Crystal	Theory	Remark	Schottky barrier to the conduction band [eV]
CoGa₃ (111)/YF₃ (111)	ML-r²SCAN+rVV10 with HSE06 band edges	this method failed a lab check	3.8
fcc Co (100)/SrCuAs (0001)	ML-r²SCAN+rVV10 with HSE06 band edges	this method failed a lab check	0.8
Ta (111)/La₂GeI₂ (0001)	ML-r²SCAN+rVV10 with HSE06 band edges	this method failed a lab check	-0.1
TiAl (101)/rhombohedral BaTiO₃ (11-20)	ML-r²SCAN+rVV10 with HSE06 band edges	this method failed a lab check	0.2
Pnma ZrPtGe(101) on P-1 In4Sn3O12(001)	ML-r²SCAN+rVV10 with HSE06 band edges	this method failed a lab check	-0.6
Im-3m Mo(111) on P4/nmm LiOH(001)	ML-r²SCAN+rVV10 with HSE06 band edges	this method failed a lab check	1.4
YSe (100)/SrCu₂O₂ (100)	ML-r²SCAN+rVV10 with HSE06 band edges	this method failed a lab check	0.5
Mn₂Au (001)/Sb₂Se₃ (100)	ML-r²SCAN+rVV10 with HSE06 band edges	this method failed a lab check	0.6
TaN (10-10) (P-6m2)/tetragonal BaTiO₃ (100), coincidence cell 3	ML-r²SCAN+rVV10 with HSE06 band edges	this method failed a lab check	0.5
Ti₅Te₄ (110)/InGaP₂ (001) [zincblende (100)]	ML-r²SCAN+rVV10 with HSE06 band edges	this method failed a lab check	1.0
NdGa₂ (10-12)/hexagonal Si₃N₄ (0001)	ML-r²SCAN+rVV10 with HSE06 band edges	this method failed a lab check; 4f levels left out	3.8
P-62m Pd2Si(11-21) on C2/m As2Te3(201)	ML-r²SCAN+rVV10 with HSE06 band edges	this method failed a lab check	0.2
TiN (100)/SrF₂ (111), coincidence cell 2	ML-r²SCAN+rVV10 with HSE06 band edges	this method failed a lab check	1.7
HoS (100)/AgInTe₂ (001)	ML-r²SCAN+rVV10 with HSE06 band edges	this method failed a lab check; 4f levels left out	0.5
P63/mmc Tl(10-11) on Fm-3m ThO2(110)	ML-r²SCAN+rVV10 with HSE06 band edges	this method failed a lab check	2.6
NiMnSb (100)/BiTaO₄ (010)	ML-r²SCAN+rVV10 with HSE06 band edges	this method failed a lab check	1.5
Bi (01-12)/ZnWO₄ (010)	ML-r²SCAN+rVV10 with HSE06 band edges	this method failed a lab check	0.6
Rh (111)/CaAgSb (0001) (P6₃/mmc)	ML-r²SCAN+rVV10 with HSE06 band edges	this method failed a lab check	0.7
HoTe (100)/NaMgAs (001)	ML-r²SCAN+rVV10 with HSE06 band edges	this method failed a lab check; 4f levels left out	0.4
Fm-3m Au(100) on I-42d CuInTe2(001), fit 3	ML-r²SCAN+rVV10 with HSE06 band edges	this method failed a lab check	0.6
NbTe₂ (20-1)/tetragonal BaTiO₃ (100)	ML-r²SCAN+rVV10 with HSE06 band edges	this method failed a lab check	1.4
Al (100)/Bi₂S₃ (100)	ML-r²SCAN+rVV10 with HSE06 band edges	this method failed a lab check	-0.2
Fm-3m Al(110) on P2/c InNbO4(010)	ML-r²SCAN+rVV10 with HSE06 band edges	this method failed a lab check	0.6
Fm-3m TiN(100) on F-43m InSb(110)	ML-r²SCAN+rVV10 with HSE06 band edges	this method failed a lab check	-0.1